Properties predicted by machine learning for real and hypothetical materials

## GaVSbO6 (P42nm)
ML-r²SCAN+U and HSE06 results
largest longitudinal g: 5 mV m/N

## PbYBi3Si3O13 (P63)
ML-r²SCAN results
electron mass (along c): 0.99 m_e

## intermetallic FeMo11 (Cmmm)
ML-r²SCAN results
elastic constant (C33): 431 GPa

## Dy2Co(CO4)2(TeO3)2 (P-1)
ML-HSE results
electronic polarisability: 28.5 Å³ per formula unit

## TiMnNi2Pt2Al2 (P-4m2)
ML-r²SCAN results
bulk over shear modulus: 4.18

## KScO2 (Pm)
ML-r²SCAN+SOC results
conduction spin splitting coefficient α: 0.0683 eV Å

## Ca5AlSiSb (Ima2)
ML-r²SCAN results
net magnetic moment: 0.001 μB per atom

## La6Bi2Cl2O11 (Amm2)
ML-HSE results
predicted least direct gap with spin-orbit coupling: 3.52 eV

## nickel manganese oxide (Ni3MnO7) (P-1)
ML-r²SCAN results
rms Fermi velocity: 1.46 ×10⁵ m/s

## copper antimonide (CuSb3) (R-3m)
ML-r²SCAN+rVV10 results
volume: 24.1 Å³ per atom

## potassium indium oxide (KInO2) (Pmmm)
ML-r²SCAN results
vibrational free energy (50 K): 49.5 meV/atom

## sodium tantalum oxide (NaTa3O8) (P-1)
ML-r²SCAN+U results
volume: 12.3 Å³ per atom

## MgCo3(P2O7)2 (R3c)
ML-r²SCAN+U results
distance to the next conduction band of its spin: 0.01 eV

## dysprosium copper sulfide (DyCuS2) (Pnma)
ML-r²SCAN results
remark: 4f levels left out
predicted band gap with spin-orbit coupling: 1.82 eV

## lithium titanium fluoride (LiTi2F6) (P-1)
ML-r²SCAN+U+rVV10 shifted to the HSE06 gap results
onset of direct absorption at 10 per μm: 1.30 eV

## trigonal AlPO4(10-10) covered by tetragonal TiSb2(110)
ML-r²SCAN+rVV10 results
interface dipole: -0.64 eV